Estimates, from a fitted model

For each compound: ML-estimated band gap [eV]; ML-estimated volume per atom [Å³]; ML-estimated formation enthalpy [eV/atom]
Li2In2Sn0.1Ge0.9Se6, 2.27, 25.7, -0.80
Cs$_{1.98}$Rb$_{0.02}$SeCl$_6$, 2.86, 30.0, -1.3
Cs2SeI6, 1.30, 42.6, -0.77
As1 Cu4 Er2 K1 S6, 1.96, 19.57, -1.1
Eu1 P2 Sn1, 0.72, 24.4, -0.78
Ag1 Mg1 P1, 0.84, 17.99, -0.42
S4 Sr3, 2.61, 25.9, -2.1
Ba6 Ir2 Lu5 O25 Ta3, 1.88, 14.22, -3.1
Na3Ga0.1In0.9P2, 1.53, 23.6, -0.51
Gd3 Nb1 O7, 3.96, 13.64, -3.6
Tl$_{0.96}$Ag$_{0.04}$Se, 0.83, 28.4, -0.29
Ho0.2Dy1.8Ti2O7, 3.61, 11.82, -3.6
MoTe$_{0.03}$Se$_{1.97}$, 1.44, 20.2, -0.78
Sn$_2$Si$_{0.99}$Ge$_{0.01}$Se$_4$, 1.54, 27.0, -0.45
H1 In1 O8 W2, 3.85, 11.82, -2.0
La4 O4 S3, 2.79, 19.73, -3.2
F13 H16 N2 Sm1, 8.46, 9.12, -1.8
B4 O12 Ti3, 3.61, 10.28, -2.9
Cs3 O26 Pb3 Sb3 Se7, 3.86, 17.09, -1.3
Y$_{0.0068}$LiNbEr$_{0.0008}$O$_3$ [No. 161], 3.90, 10.61, -2.8
Ag2 As7 Ga4, 0.74, 22.4, -0.23
In$_{0.44}$Ga$_{0.56}$As [No. 216], 0.79, 24.8, -0.34
Te$_{0.4}$Ti$_{0.6}$O$_2$, 3.14, 12.42, -2.4
KYbCl3, 2.80, 29.2, -2.5